Formula & Space group & Theory & Result \\
\hline
Ca3Ru4Al4 & I-43m & ML-r2SCAN meta-GGA & interband part of Im ε(ω) at a photon energy of 2 eV 11.9 \\
Ta4SiC2 & Cmcm & ML-r2SCAN meta-GGA & electronic density of states N(EF) with SO coupling 0.315 per eV per atom \\